Estimates, from a fitted model

# ML-estimated band gap [electronvolts]; ML-estimated energy of formation [eV/atom]; ML-estimated static relative permittivity; ML-estimated melting temperature T_m [kelvins]; ML-estimated compression modulus [gigapascals]
Sn0.05C0.95 3.7 0.24 7.1 1900 243
GeP2 1.5 -0.11 15.3 990 41.5
HgRbSbS3 2.2 -0.61 17.4 790 20.2
Ag0.3Li0.7EuAsS3 1.9 -1.20 12.5 1100 39.6
LiDySe2 2.7 -1.90 16.5 1700 43.6
Ag2CdSn0.5Ge0.5S4 2.0 -0.43 9.2 1100 55
BaCeCu0.99K0.01S3 1.8 -1.96 15.3 1600 54
Li2SnSe0.02Te0.98O6 4.0 -1.81 14.9 1500 110